{"compound": "amorphous Te0.66Al0.34O1.83", "method": "ML-r²SCAN with HSE06's shift", "remark": "a learned potential made the glass; this method failed a lab check", "predicted Tauc band gap [eV]": 3.79}
{"compound": "amorphous Si46La28Al26 oxynitride with 44% N", "method": "ML-r²SCAN with HSE06's shift", "remark": "a learned potential made the glass; this method failed a lab check", "predicted Tauc band gap [eV]": 4.43}
{"compound": "amorphous Ag0.19Sb0.36Te0.45", "method": "ML-r²SCAN with HSE06's shift", "remark": "a learned potential made the glass; this method failed a lab check", "predicted Tauc band gap [eV]": 0.44}
{"compound": "amorphous Ta0.43Ga0.24Ti0.17B0.16O2.015", "method": "ML-r²SCAN with HSE06's shift", "remark": "a learned potential made the glass; this method failed a lab check", "predicted Tauc band gap [eV]": 4.49}
{"compound": "amorphous Ge0.14Sb0.05Te0.75S0.06", "method": "ML-r²SCAN with HSE06's shift", "remark": "a learned potential made the glass; this method failed a lab check", "predicted Tauc band gap [eV]": 0.61}
{"compound": "amorphous YZrSiOxNy (Y:Zr:Si = 48:42:10, O:N = 89:11)", "method": "ML-r²SCAN with HSE06's shift", "remark": "a learned potential made the glass; this method failed a lab check", "predicted Tauc band gap [eV]": 4.16}
{"compound": "amorphous Ba49S40Te11", "method": "ML-r²SCAN with HSE06's shift", "remark": "a learned potential made the glass; this method failed a lab check", "predicted Tauc band gap [eV]": 2.52}
{"compound": "amorphous Al–As (25 at.% Al and 75 at.% As)", "method": "ML-r²SCAN with HSE06's shift", "remark": "a learned potential made the glass; this method failed a lab check", "predicted Tauc band gap [eV]": 1.67}
{"compound": "amorphous Hf69Al26Co5 oxynitride with 50% N", "method": "ML-r²SCAN with HSE06's shift", "remark": "a learned potential made the glass; this method failed a lab check", "predicted Tauc band gap [eV]": 3.34}
{"compound": "amorphous Ga0.25Ge0.09Si0.12S0.54", "method": "ML-r²SCAN with HSE06's shift", "remark": "a learned potential made the glass; this method failed a lab check", "predicted Tauc band gap [eV]": 1.73}
{"compound": "amorphous Y46Sc34Co20 oxynitride with 17% N", "method": "ML-r²SCAN with HSE06's shift", "remark": "a learned potential made the glass; this method failed a lab check", "predicted Tauc band gap [eV]": 3.64}
{"compound": "amorphous Al0.36Ge0.27B0.21Si0.16O1.715", "method": "ML-r²SCAN with HSE06's shift", "remark": "a learned potential made the glass; this method failed a lab check", "predicted Tauc band gap [eV]": 5.24}
{"compound": "amorphous AlSiHfOxNy (Al:Si:Hf = 59:21:20, O:N = 83:17)", "method": "ML-r²SCAN with HSE06's shift", "remark": "a learned potential made the glass; this method failed a lab check", "predicted Tauc band gap [eV]": 4.92}
{"compound": "amorphous B0.52Mg0.32Ba0.16O1.26", "method": "ML-r²SCAN with HSE06's shift", "remark": "a learned potential made the glass; this method failed a lab check", "predicted Tauc band gap [eV]": 6.29}
{"compound": "glassy Te₂₄.₃Ti₉O₆₆.₇", "method": "ML-r²SCAN with HSE06's shift", "remark": "a learned potential made the glass; this method failed a lab check", "predicted Tauc band gap [eV]": 3.54}
{"compound": "amorphous Al12Ge9Se69S10", "method": "ML-r²SCAN with HSE06's shift", "remark": "a learned potential made the glass; this method failed a lab check", "predicted Tauc band gap [eV]": 1.59}
{"compound": "amorphous Ga65Sr35 oxide", "method": "ML-r²SCAN with HSE06's shift", "remark": "a learned potential made the glass; this method failed a lab check", "predicted Tauc band gap [eV]": 3.76}
{"compound": "amorphous Li74Cu14Al12 oxide", "method": "ML-r²SCAN with HSE06's shift", "remark": "a learned potential made the glass; this method failed a lab check", "predicted Tauc band gap [eV]": 3.91}
{"compound": "amorphous Si0.11As0.37Te0.52", "method": "ML-r²SCAN with HSE06's shift", "remark": "a learned potential made the glass; this method failed a lab check", "predicted Tauc band gap [eV]": 0.83}
{"compound": "amorphous Hf70Ta30 oxynitride with 23% N", "method": "ML-r²SCAN with HSE06's shift", "remark": "a learned potential made the glass; this method failed a lab check", "predicted Tauc band gap [eV]": 3.68}
{"compound": "amorphous Sb42Ga19Si16Te23", "method": "ML-r²SCAN with HSE06's shift", "remark": "a learned potential made the glass; this method failed a lab check", "predicted Tauc band gap [eV]": 0.42}
{"compound": "amorphous Al0.94Sr0.06O1.47", "method": "ML-r²SCAN with HSE06's shift", "remark": "a learned potential made the glass; this method failed a lab check", "predicted Tauc band gap [eV]": 5.49}
{"compound": "amorphous La0.34Hf0.3Sr0.22Al0.14O1.54", "method": "ML-r²SCAN with HSE06's shift", "remark": "a learned potential made the glass; this method failed a lab check", "predicted Tauc band gap [eV]": 5.37}
{"compound": "amorphous Al0.77Ta0.17La0.06O1.67", "method": "ML-r²SCAN with HSE06's shift", "remark": "a learned potential made the glass; this method failed a lab check", "predicted Tauc band gap [eV]": 5.25}